Furthermore, Cs5PuI8O6 exhibits an ML-estimated volume per atom of 36.5 Å³.